Predictions of a model fitted to DFT for possibly hypothetical materials (not simulated directly).

[ML-r2SCAN] amorphous Ca16La57Ti21W6 (remark: a learned potential made the glass; the modulus is about 15% above a fully relaxed glass's): Young's modulus = 27.8 GPa
[ML-r2SCAN] amorphous Hf60Si7Ta33 (remark: a learned potential made the glass; the modulus is about 15% above a fully relaxed glass's): Young's modulus = 109 GPa
[ML-r²SCAN+rVV10] amorphous HfYOxNy (Hf:Y = 57:43, O:N = 82:18) (remark: a learned potential made the glass): Young's modulus = 132 GPa
[ML-r²SCAN+rVV10] amorphous Ta0.69Ba0.31O2.035 (remark: a learned potential made the glass): Young's modulus = 65 GPa
[ML-r²SCAN+rVV10] amorphous Y0.61La0.39O1.5 (remark: a learned potential made the glass): Young's modulus = 93 GPa
[ML-r²SCAN+rVV10] amorphous S0.5Te0.4As0.1 (remark: a learned potential made the glass): Young's modulus = 16.1 GPa
[ML-r²SCAN+rVV10] amorphous Ge0.51Zr0.38Sr0.11O1.89 (remark: a learned potential made the glass): Young's modulus = 85 GPa
[ML-r2SCAN] amorphous Co85P15 (remark: a learned potential made the glass; the modulus is about 15% above a fully relaxed glass's): Young's modulus = 160 GPa
[ML-r²SCAN+rVV10] amorphous B71C29 (2.006 g/cc) (remark: a learned potential made the glass): Young's modulus = 232 GPa
[ML-r2SCAN] amorphous Co11Fe63Nb18P8 (remark: a learned potential made the glass; the modulus is about 15% above a fully relaxed glass's): Young's modulus = 147 GPa
[ML-r²SCAN+rVV10] amorphous ZrHfOxNy (Zr:Hf = 53:47, O:N = 95:5) (remark: a learned potential made the glass): Young's modulus = 146 GPa
[ML-r²SCAN+rVV10] amorphous In39Ga34As27 oxide (remark: a learned potential made the glass): Young's modulus = 95 GPa